These calculated values have been blurred a little, so none is exact.

For sulfur substituted for arsenic at the interface of In0.5Al0.5As grown on In0.5Ga0.5As(001) (2D concentration of 1.44×10¹⁴ atoms per cm²), approximate r2SCAN meta-GGA gives the segregation energy from bulk In0.5Al0.5As as about -0.09 eV.
Entry for the Si0.5Ge0.5/Si(110) heterojunction with Li incorporated interstitially at the interface (2D concentration of 1.19×10¹⁴ atoms per cm²) (remark: the alloy is an ordered stand-in): approximate HSE06 hybrid DFT segregation energy from bulk Si0.5Ge0.5 = 0.00 eV.
We consider carbon substituted for arsenic at the interface of Al0.25Ga0.75As grown on GaAs(001) (2D concentration of 0.78×10¹⁴ atoms per cm²), for which the approximate r2SCAN meta-GGA segregation energy from bulk Al0.25Ga0.75As is -0.12 eV.
Approximate r2SCAN meta-GGA puts the segregation energy from bulk In0.5Ga0.5As for Sc in place of Ga or In at the interface of In0.5Ga0.5As on InP(001) (1.43×10¹⁴ per cm²) at -0.2 eV.
According to approximate r2SCAN meta-GGA, the E_seg (from bulk Si) for the Si0.5Ge0.5/Si(001) heterojunction with Tl on an interfacial Ge or Si site (2D concentration of 1.69×10¹⁴ atoms per cm²) (remark: the alloy is an ordered stand-in) equals about -0.28 eV.
Using approximate r2SCAN meta-GGA, we find that the E_seg (from bulk Ge) for P in place of Ge or Si at the interface of Ge on Si0.25Ge0.75(001) (0.79×10¹⁴ per cm²) (remark: the alloy is an ordered stand-in) is 0.0 eV.
The approximate r2SCAN meta-GGA segregation energy from bulk Al0.5Ga0.5As for antimony substituted for arsenic at the interface of Al0.5Ga0.5As grown on GaAs(001) (2D concentration of 0.78×10¹⁴ atoms per cm²) is about -0.17 eV.
The approximate r2SCAN meta-GGA result for the E_seg (from bulk Si) of Cu as an interstitial at the interface of Si0.75Ge0.25 on Si(001) (0.84×10¹⁴ per cm²) (remark: the alloy is an ordered stand-in) is about -0.05 eV.
System: oxygen substituted for nitrogen at the interface of In0.25Ga0.75N grown on GaN(0001) (2D concentration of 2.85×10¹⁴ atoms per cm²); functional: approximate r2SCAN meta-GGA; segregation energy from bulk GaN: -0.55 eV.
As for Si in place of Al or Ga at the interface of Al0.5Ga0.5As on GaAs(001) (1.56×10¹⁴ per cm²), the segregation energy from bulk GaAs with approximate HSE06 hybrid DFT comes out at -0.01 eV.
For a system consisting of the Ge/Si(110) heterostructure with an interfacial Ge or Si atom replaced by Bi (2D concentration of 1.59×10¹⁴ atoms per cm²), the approximate HSE06 hybrid DFT E_seg (from bulk Ge) is -0.02 eV.
The approximate HSE06 hybrid DFT prediction for the segregation energy from bulk Al0.25Ga0.75N of Zn substituting for Al or Ga at the Al0.25Ga0.75N/GaN(0001) interface (2D concentration of 2.85×10¹⁴ atoms per cm²) is 0.0 eV.
The value we adopt for the approximate r2SCAN meta-GGA segregation energy from bulk In0.25Ga0.75N of arsenic substituted for nitrogen at the interface of In0.25Ga0.75N grown on GaN(0001) (2D concentration of 2.85×10¹⁴ atoms per cm²) is -0.20 eV.
For a system consisting of Ge substituting for Al or Ga at the Al0.5Ga0.5As/GaAs(001) interface (2D concentration of 0.78×10¹⁴ atoms per cm²), the approximate r2SCAN meta-GGA segregation energy from bulk Al0.5Ga0.5As is 0.01 eV.
Going by approximate HSE06 hybrid DFT, the E_seg (from bulk Si) for the Si0.75Ge0.25/Si(110) heterojunction with Ga on an interfacial Ge or Si site (2D concentration of 1.19×10¹⁴ atoms per cm²) (remark: the alloy is an ordered stand-in) should be -0.1 eV.
Our approximate HSE06 hybrid DFT estimate of the segregation energy from bulk Si0.5Ge0.5 for the Si0.5Ge0.5/Si(110) heterojunction with In on an interfacial Ge or Si site (2D concentration of 1.19×10¹⁴ atoms per cm²) (remark: the alloy is an ordered stand-in) is 0.0 eV.
Method: approximate r2SCAN meta-GGA; property: segregation energy from bulk In0.5Al0.5P; structure: Si substituting for Al, Ga or In at the In0.5Al0.5P/In0.5Ga0.5P(001) interface (2D concentration of 1.55×10¹⁴ atoms per cm²); value: -0.15 eV.
